| crystal | symmetry | theory | remark | result |
|---|---|---|---|---|
| HfNH | Pnma | ML-DFT (r2SCAN) | without LO-TO splitting | highest optical phonon frequency at Γ 1632 cm^-1 |
| Y$_2$NiAu$_3$(001) surface | Pmm2 | ML-DFT (r2SCAN) | - | electron work function 4.0 eV |